Surrogate-model predictions

a film of orthorhombic ZrSi(010) on L10 NbIr(100) was studied in ML-r2SCAN+rVV10, where its work of separation equals 4.34 J/m². Within ML-r2SCAN+rVV10, a film of delafossite PtCoO2(0001) on cubic ZrIr3(111) is found to have a work of separation of 6.3 J/m². a film of antifluorite Ir2P(111) on trigonal ZrTe2(0001) was studied in ML-r2SCAN+rVV10, where its work of separation equals 1.52 J/m². a film of monoclinic NiPS3(001) on rhombohedral CaPdF6(01-12) was studied in ML-r2SCAN+rVV10, where its work of separation equals 0.33 J/m². a film of rhombohedral Ti8C5(01-12) on cubic CdSe(100) was studied in ML-r2SCAN+rVV10 (remark: this method failed a lab check: work of separation), where its work of separation equals 2.31 J/m². a film of L12 VIr3(110) on orthorhombic Y3Ge5(010) was studied in ML-r2SCAN+rVV10, where its work of separation equals 3.74 J/m². a film of hexagonal Nb3S4(10-10) on orthorhombic Mo2C(010) was studied in ML-r2SCAN+rVV10, where its work of separation equals 2.48 J/m². a film of hexagonal Ti(0001) on rhombohedral RbLuSe2(10-14) was studied in ML-r2SCAN+rVV10 (remark: this method failed a lab check: work of separation), where its work of separation equals 1.29 J/m². a film of hexagonal ZrNi3(10-10) on tetragonal AgGaSe2(101) was studied in ML-r2SCAN+rVV10 (remark: this method failed a lab check: work of separation), where its work of separation equals 2.29 J/m². P-3m1 Sb2Te(0001) on P63/mmc Tl(0001) was studied in ML-r2SCAN+rVV10, where its work of separation equals 0.54 J/m². Within ML-r2SCAN+rVV10, a film of rhombohedral Y2C(0001) on orthorhombic InI(001) (remark: this method failed a lab check: work of separation) is found to have a work of separation of 1.6 J/m². a film of cubic YbHg(110) on hexagonal YGa2(0001) was studied in ML-r2SCAN+rVV10, where its work of separation equals 2.15 J/m². P63/mmc Co(10-10) on F-43m SiGe(110) was studied in ML-r2SCAN+rVV10 (remark: this method failed a lab check: work of separation), where its work of separation equals 3.02 J/m². a film of cubic HoTl(110) on orthorhombic CaTiO3(010) was studied in ML-r2SCAN+rVV10 (remark: this method failed a lab check: work of separation), where its work of separation equals 2.31 J/m². Within ML-r2SCAN+rVV10, a film of pyrite-type RuSe2(100) on tetragonal GeO2(110) is found to have a work of separation of 0.92 J/m². a film of rutile RuO2(110) on trigonal BeF2(10-11) was studied in ML-r2SCAN+rVV10 (remark: this method failed a lab check: work of separation), where its work of separation equals 0.8 J/m². a film of cubic DyH2(111) on cubic ZnS(111)B was studied in ML-r2SCAN+rVV10 (remark: this method failed a lab check: work of separation), where its work of separation equals 1.54 J/m². Within ML-r2SCAN+rVV10, an Ag(001) coating on Sr-ended cubic perovskite-structured SrVO3(001) (remark: this method has passed no lab check, and failed one on pairs that react) is found to have a work of separation of 0.86 J/m². Within ML-r2SCAN+rVV10, a film of cubic AuZn(100) on cubic V3Sn(100) is found to have a work of separation of 3 J/m². Within ML-r2SCAN+rVV10, a film of cubic SnTe(110) on rhombohedral BiAlO3(11-20) is found to have a work of separation of 0.73 J/m². a film of tetragonal Nb5Te4(100) on antifluorite K2Te(111) was studied in ML-r2SCAN+rVV10 (remark: this method failed a lab check: work of separation), where its work of separation equals 0.21 J/m². Within ML-r2SCAN+rVV10, a film of hexagonal Mo2GaC(10-12) on wurtz-stannite Cu2ZnSiS4(010) (remark: this method failed a lab check: work of separation) is found to have a work of separation of 1.32 J/m². a film of cubic LuPd(110) on rock-salt InTe(100) was studied in ML-r2SCAN+rVV10, where its work of separation equals 1.67 J/m². a film of rhombohedral Bi(0001) on hexagonal SrIn2P2(10-10) was studied in ML-r2SCAN+rVV10 (remark: this method failed a lab check: work of separation), where its work of separation equals 0.4 J/m².